These calculated values have been blurred a little, so none is exact

1. Si-I, Sn at a Si site paired with a V_Si vacancy: approximate HSE06 binding energy evaluated at mid-gap 1.21 eV
2. rock-salt MgO, N atom occupying an O site next to Sc replacing a Mg atom: approximate HSE06 +1/0 ionization level above the VBM 1.45 eV
3. BeO, interstitial Br atom in the -1 charge state, wurtzite: approximate HSE06 migration energy (in all three dimensions) 2.64 eV
4. beta-Si3N4 (P63/m), O on N's site next to Si on N's site: approximate HSE06 (remark: some electrons of O_N–Si_N(-4) may be the host's own; O_N–Si_N(-4) may not be converged; the host may rearrange around O_N(-3); some electrons of O_N(-3) may be the host's own) energy released by the reaction O_N(-3) + Si_N(-1) → O_N–Si_N(-4) -0.01 eV
5. wurtzite ZnO, In on Zn's site next to interstitial H: approximate HSE06 transition level above valence band (+2/0) 2.34 eV
6. 3C-GaP, extra H atom between lattice sites and one Si atom in place of a host Ga atom side by side: approximate HSE06 binding energy of the pair in charge state 0 1.58 eV
7. germanium, gallium atom occupying a germanium site next to the germanium vacancy: approximate HSE06 binding energy (positive if they attract) (between neutral defects) 0.95 eV
8. m-ZrO2, vacancy on the Zr site beside Ge replacing a Zr atom: approximate HSE06 (remark: Ge_Zr–v_Zr(-6) may not be converged; v_Zr can rearrange into a lower defect) complex binding energy for total charge -6 -0.5 eV
9. rhombohedral LaAlO3, complex of a H atom at an interstitial site and a H interstitial: approximate HSE06 (remark: at or just beyond a band edge in HSE06) transition level below conduction band (0/-2) -0.16 eV
10. 4H-SiC, first-neighbour pair formed by S at a site normally held by C and one Ge atom in place of a host Si atom: approximate HSE06 binding energy (positive if they attract) (Ge_Si(0) + S_C(+2) → Ge_Si–S_C(+2)) -0.23 eV
11. zinc-blende InP (F-43m), vacancy on the indium site beside nitrogen on the phosphorus site: approximate HSE06 (remark: N_P–v_In(+3) can rearrange into a lower defect; the host may rearrange around N_P–v_In(+3); N_P–v_In can rearrange into a lower defect; v_In(0) can rearrange into a lower defect; the host may rearrange around v_In(0); v_In can rearrange into a lower defect) binding energy at E_F = the valence band's top 2.21 eV
12. polar orthorhombic HfO2, Sc_Hf-Ta_Hf pair: approximate HSE06 (remark: some electrons of Sc_Hf–Ta_Hf(-5) may be the host's own; Sc_Hf–Ta_Hf(-5) may not be converged; some electrons of Ta_Hf(-4) may be the host's own) binding energy (positive if they attract) (Sc_Hf(-1) + Ta_Hf(-4) → Sc_Hf–Ta_Hf(-5)) -0.79 eV
13. WS2 (P63/mmc), arsenic migration by the interstitial mechanism, bulk 2H, charge +1, unpaired electrons: 2: approximate r2SCAN (remark: r2SCAN's barrier changed by -0.22 eV from the smaller supercell to the larger, so it may not be converged in the cell's size) migration barrier (within the (0 0 1) plane) 0.05 eV
14. YOF, diffusing In interstitials in charge state +3, rhombohedral: approximate r2SCAN (remark: r2SCAN's barrier changed by +0.36 eV from the smaller supercell to the larger, so it may not be converged in the cell's size; In r2SCAN the search met a form with two or more host atoms on other elements' sites, 3.2 eV under the path's top; The lowest form's or the saddle's largest moves, in the smaller cell and then in HSE06, add up to over 0.8 Å, so HSE06's value is less sure) hopping barrier for long-range diffusion (within the (0 0 1) plane) 3.64 eV
15. quartz-type GeO2, Al in place of one Ge atom paired with Al substituting for Ge: approximate HSE06 thermodynamic -1/-2 level above the valence band 2.9 eV
16. WSe2 (P63/mmc), Ru migration by the interstitial mechanism, bulk 2H, charge 0, unpaired electrons: 2: approximate r2SCAN hopping barrier for long-range diffusion (within the (0 0 1) plane) 0.66 eV
17. crystalline InGaZnO4, with Ga and Zn ordered in rows, lithium replacing a zinc atom next to zinc in place of one gallium atom: approximate HSE06 energy released by the reaction Li_Zn(0) + Zn_Ga(0) → Li_Zn–Zn_Ga(0) 0.11 eV
18. diamond, Be on C's site next to O on C's site: approximate HSE06 location of ε(+1/0) above the valence band edge 0.63 eV
19. bixbyite In2O3, carbon atom occupying an oxygen site next to zirconium on the indium site: approximate HSE06 (remark: C_O–Zr_In(+2) has rearranged away from the named sites) transition level above valence band (+2/0) 2.65 eV
20. Si2N2O, Mg atom at an interstitial site with charge +2, orthorhombic: approximate r2SCAN migration energy (along [0 0 1]) 0.59 eV
21. alpha-quartz SiO2, B_Si-Ge_Si complex: approximate HSE06 transition level above valence band (+1/0) 0.62 eV
22. Y3Al5O12 (Ia-3d), S(O) diffusing via V(O), q = 0, garnet: approximate r2SCAN (remark: At the highest saddle the closed shell isn't the lowest electronic state) migration barrier (along [1 -1 -1]) 3.26 eV
23. alpha-Al2O3 (R-3c), 1NN complex of a single O vacancy with the Cl-on-O substitution: approximate HSE06 binding energy (positive if they attract) (Cl_O(+1) + v_O(0) → Cl_O–v_O(+1)) 0.76 eV
24. Hf0.5Zr0.5O2 in hafnia's polar orthorhombic form, with Hf and Zr in alternate (001) planes, Ga_Hf-Sc_Hf pair: approximate HSE06 (remark: Ga_Hf–Sc_Hf(-4) can rearrange into a lower defect; some electrons of Ga_Hf–Sc_Hf(-4) may be the host's own; the host may rearrange around Ga_Hf–Sc_Hf(-4)) -2/-4 ionization level above the VBM 5.52 eV
25. CuAu-I ordered InGaAs2 (P-4m2), C_As-H_i complex, an ordered alloy: approximate HSE06 binding energy when E_F lies at the valence band's top 1.58 eV
26. Y2O3 (Ia-3), interstitial Zr carrying total charge +4, bixbyite: approximate HSE06 (remark: r2SCAN's barrier changed by -0.51 eV from the smaller supercell to the larger, so it may not be converged in the cell's size; In r2SCAN a form with the displaced host atom further from the guest, or the host further rearranged, lies up to 0.5 eV below the lowest compact form) migration barrier (in all three dimensions) 1.52 eV
27. β-Ga2O3, nearest-neighbor pair of a vacancy on the O site and S in place of one O atom: approximate HSE06 binding energy evaluated at the conduction band's bottom 0.62 eV
28. bulk hexagonal BN, Mn atom at an interstitial site with charge +2, unpaired electrons: 5: approximate r2SCAN rate-limiting migration barrier (within the (0 0 1) plane) 0.51 eV
29. wurtzite AlN, nearest-neighbor pair of Mg substituting for Al and Ge replacing an Al atom: approximate HSE06 pair binding energy (Ge_Al(+1) + Mg_Al(-1) → Ge_Al–Mg_Al(0)) 0.73 eV
30. zircon, ZrSiO4, substitutional aluminum on the silicon sublattice: approximate HSE06 ε(0/-1) measured down from the conduction band edge 6.03 eV
31. wurtzite GaN, complex of the Be_Ga substitutional defect and the O_N substitutional defect at nearest-neighbour separation: approximate HSE06 binding energy with the Fermi level at the conduction band's bottom 0.54 eV
32. AlAs (F-43m), vacancy-assisted Si on Al sites (with V_Al), q = -2, zinc-blende: approximate HSE06 long-range migration barrier (in all three dimensions) 2.41 eV